| crystal | symmetry | functional | remark | result |
|---|---|---|---|---|
| InGaP2(001)/Ni3Sn4 interface | - | ML-r²SCAN | - | interfacial energy γ 0.8 J m⁻² |
| Pd2Ge(10-11)/Lu2Si2O7(010) interface, fit 2 | - | ML-r²SCAN+rVV10 with HSE06 band edges | this method failed a lab check | barrier height ΦBn 3.5 eV |
| Ta3MnC | Cmcm | ML-r²SCAN | - | estimated energy band gap 0.0 eV |
| ScFe | #187 | ML-r²SCAN | - | estimated energy band gap 0.0 eV |